Machine-learning estimates, not calculations

When the F_O-Co_i complex in HfZrO4 (space group Pc) (an ordered alloy) is calculated with surrogate HSE06 (remark: shallow levels aren't counted), the ε(-2/-3) above the valence band maximum is 5.57 eV.
When Se occupying one O site next to an extra Hf atom between lattice sites in baddeleyite-type HfO2 is calculated with estimated HSE06 (remark: shallow levels aren't counted), the ε(+1/0) referenced to the valence band edge is 4.68 eV.